Estimates, from a fitted model

For each compound: ML-estimated formation energy [eV atom⁻¹]; ML-estimated bulk modulus [gigapascals]; ML-estimated elastic modulus [GPa]; ML-estimated volume per atom [Å³]; ML-estimated Debye temperature θ_D [kelvins]
TlLiS: -0.8 20.8 25.0 22.1 160
Rb3S3Bi: -1.1 16.1 21.5 33.6 150
NBr$_3$: 0.20 8.0 13.0 29.6 121
Na$_8$GeTe$_6$: -0.9 19.2 22.4 30.9 170
Hf$_3$Te (hafnium telluride): -0.53 116 125 21.8 194
LiTlO$_2$ (lithium thallium oxide): -1.3 96 91 12.06 296
Tl5Ta2Se4Br9: -0.9 17.9 20.6 30.4 114
Rb2CI6: -0.60 9.8 10.8 41.0 95.2
Lu$_2$SiNi$_2$: -0.72 111 128 17.04 274
AlCu2: -0.21 123 137 12.73 375
CaH4Br2O2: -1.5 22.7 28.8 15.29 242
Sn$_{0.9}$Al$_{0.1}$N$_2$ (tin aluminum nitride): 0.10 197 296 11.13 577
Rb$_2$NaLaCl$_6$ (rubidium sodium lanthanum chloride) (space group Fm-3m, No. 225): -2.4 18.6 23.6 31.9 189
Bi$_{1.95}$Sb$_{0.05}$S$_{1.1192}$I$_{0.02}$O$_{1.8199}$: -1.0 54 71 19.04 212
SnAl2Cu: -0.08 79 95 18.25 322
Ni$_3$N$_2$ (nickel nitride): 0.03 202 210 9.22 458
Sr$_3$Ho$_2$Dy$_4$O$_{12}$ (strontium holmium dysprosium oxide): -3.7 125 165 14.71 395
Tb-Zr compound Tb$_3$Zr$_4$: -0.10 61 69 26.7 209
YGe3: -0.53 78 110 19.80 326
Y-Pt compound YPt$_5$: -0.58 200 236 17.64 279
GdTe2: -1.3 60 72 29.3 203
Er$_2$Ge$_2$Co$_2$In$_2$O$_{13}$: -2.3 163 174 11.85 437
CsAlH$_4$ (caesium aluminium hydride): -0.31 9.1 13.8 19.84 189
SnP$_2$O$_6$F$_2$: -2.4 31.4 63 13.48 369
InNa$_3$Tm$_3$TbS$_9$: -1.9 49.4 69 23.1 264
K2O12P4Zn: -2.5 35.8 55 14.36 386
BaGd$_2$O$_4$ (barium gadolinium oxide): -3.6 106 137 16.25 345
Ta-Ag compound Ta$_3$Ag$_2$: 0.09 166 173 17.64 256
CdBr$_7$ (cadmium bromide): -0.43 10.0 13.9 33.6 118
Na2IF·Rb2O: -1.9 23.5 31.5 24.8 209
KClO$_2$F$_2$: -1.1 13.9 16.5 16.98 206
Li0.8Cs0.2F: -3.1 38.6 54 12.94 372